Estimated by a model fitted to DFT

With surrogate HSE06, we obtain for the Cl_O–V_O complex in the +1 charge state in ZrO2 (P42/nmc) (tetragonal) a migration barrier of 3.64 eV.

Calculations on Co migration by the interstitial mechanism in TiO2 (P42/mnm) (rutile, charge +1) with ML-r2SCAN yield an energy barrier for diffusion (excluding formation) of 0.84 eV.

With ML-estimated HSE06, we obtain for Se(i), q = +1 in ZnO (wurtzite) a rate-limiting migration barrier of 0.77 eV.

With ML-r2SCAN, we obtain for interstitial Sr atoms in charge state +2 in zinc-blende ZnSe a hopping barrier for long-range diffusion of 1.18 eV.

Calculations on Si_int with charge 0 in Ge (diamond-cubic) with ML-estimated r2SCAN yield a migration barrier of 0.61 eV.

With ML-predicted r2SCAN, we obtain for vacancy-mediated Te diffusion in GaP (F-43m) (zinc-blende, on P's site, paired with a vacancy of P, charge -2) a rate-limiting migration barrier of 3.16 eV.

Calculations on interstitially diffusing Ca in charge state +2 in GeO2 (P42/mnm) (rutile) with ML-estimated r2SCAN yield a migration energy of 0.41 eV.